At the ML-r²SCAN+rVV10 level, K2MgIn2Hg5Se10 (P2_1) shows an electron band mass of 0.165 m_e.